Task: estimate the ML-HSE06 result for a $\mathrm{Co_{Ta}}$ center in Bi$_4$Ta$_2$O$_{11}$ (P$\bar{1}$) (remark: further charges may be stable).
Answer: ε(-/0) − E$_v$ 0.27 eV

Q: What does ML-r2SCAN give for W$_5$ReSi$_{12}$ (Cmmm)?
A: The formation energy from the elements is -0.31 eV/atom.